Surrogate-model predictions for known or invented materials (not calculations)

La2OS in P4/nmm, tetragonal, (103) surface plane | ML-PBEsol | work function: 2.39 eV
Hf-Zr-U-Ti compound HfZrU6Ti4 in R3m, rhombohedral, (11-20) surface plane | ML-r2SCAN | work function: 3.67 eV
RbKLi2Te2 in P4mm, neutral Li vacancy, Li-rich | ML-r²SCAN+rVV10 | formation energy: 2.63 eV
lithium titanium molybdenum sulfide (LiTiMoS4) in P31, trigonal | ML-r²SCAN and r²SCAN+rVV10 | static dielectric constant: 25.1